Surrogate-model predictions

At the ML-r²SCAN level, vacancy-mediated Cd diffusion on the Zr sublattice in ZrO₂ (P2₁/c, no. 14) (monoclinic, q = -6) shows a migration barrier of 2.3 eV.
At the ML-estimated r²SCAN level, Pd diffusing interstitially in SnO₂ (P4₂/mnm, no. 136) (rutile, q = +1) shows a migration barrier of 0.34 eV.
At the ML-r²SCAN level, In diffusing interstitially in SiC (F4̄3m, no. 216) (3C, q = +3) shows a migration barrier of 3.46 eV.
According to ML-HSE06, F diffusing interstitially in TiO₂ (P4₂/mnm, no. 136) (rutile, q = -1) has a migration barrier of 0.68 eV.
At the estimated r²SCAN level, vacancy-mediated Cl diffusion on the O sublattice in Y₂O₃ (Ia3̄, no. 206) (bixbyite, q = +1) shows a migration barrier of 2.83 eV.
At the ML-HSE06 level, vacancy-mediated Ta diffusion on the Ga sublattice in GaAs (F4̄3m, no. 216) (zinc-blende, q = -2) shows a migration barrier of 2.05 eV.
At the ML-predicted HSE06 level, I migration by the interstitial mechanism in HfO2 (Pca21) (polar orthorhombic, charge -1) shows a migration barrier of 1.13 eV.
According to surrogate HSE06, Al migration by the interstitial mechanism in C (Fd-3m) (diamond-cubic, charge -1) has a migration barrier of 3.5 eV.
At the surrogate r²SCAN level, Mo diffusing interstitially in Ga₂O₃ (C2/m, no. 12) (β-phase, q = 0) shows a migration barrier of 0.98 eV.
According to ML-estimated HSE06, Ru diffusing interstitially in AlAs (F4̄3m, no. 216) (zinc-blende, q = +1) has a migration barrier of 1.03 eV.
According to ML-estimated r²SCAN, N diffusing interstitially in HfSiO₄ (I4₁/amd, no. 141) (zircon-type, q = -1) has a migration barrier of 1.18 eV.
At the ML-predicted r²SCAN level, Pt diffusing interstitially in YF₃ (Pnma, no. 62) (orthorhombic, q = 0) shows a migration barrier of 1.18 eV.
According to ML-HSE06, vacancy-mediated F diffusion on the P sublattice in GaP (F4̄3m, no. 216) (zinc-blende, q = +3) has a migration barrier of 2.69 eV.
According to surrogate HSE06, I diffusing interstitially in HfZrO₄ (Pc, no. 7) (ordered ferroelectric, q = +1) has a migration barrier of 1.1 eV.
According to ML-predicted r²SCAN, vacancy-mediated Cd diffusion on the La sublattice in La₂O₃ (P3̄m1, no. 164) (hexagonal, q = -4) has a migration barrier of 1.46 eV.
At the surrogate r²SCAN level, Mn diffusing interstitially in Al₂O₃ (C2/m, no. 12) (θ-phase, q = +1) shows a migration barrier of 0.36 eV.
At the ML-predicted HSE06 level, Si migration by the vacancy mechanism in AlN (P63mc) (wurtzite, on N's site, paired with a vacancy of N, charge 0) shows a migration barrier of 5.04 eV.
According to estimated HSE06, Br migration by the interstitial mechanism in ZnS (F-43m) (zinc-blende, charge +1) has a migration barrier of 0.66 eV.
At the ML-estimated r²SCAN level, Cu diffusing interstitially in GaN (P6₃mc, no. 186) (wurtzite, q = +2) shows a migration barrier of 0.83 eV.
At the ML-estimated r²SCAN level, I diffusing interstitially in MgO (Fm3̄m, no. 225) (rock-salt, q = +1) shows a migration barrier of 1.68 eV.
At the ML-r²SCAN level, Ga diffusing interstitially in LaAlO₃ (R3̄c, no. 167) (rhombohedral, q = +1) shows a migration barrier of 1.18 eV.
At the ML-predicted r²SCAN level, vacancy-mediated Mo diffusion on the Au sublattice in Au (Fm3̄m, no. 225) (fcc) shows a migration barrier of 1.12 eV.
According to ML-estimated r²SCAN, Pt diffusing interstitially in BAs (F4̄3m, no. 216) (zinc-blende, q = 0) has a migration barrier of 1.18 eV.
According to surrogate r²SCAN, Au diffusing interstitially in Ge (Fd3̄m, no. 227) (diamond-cubic, q = -1) has a migration barrier of 0.61 eV.